# Approximate values from a learned model (not first-principles results)

ML-DFT-r2SCAN run on Y4Pd3 (P-1) finished: solar-weighted absorptance of an optically thick sample = 42.2 %
ML-DFT-r2SCAN run on Au3Ti9Ba (C2/m) finished: solar-weighted absorptance of an optically thick sample = 40.5 %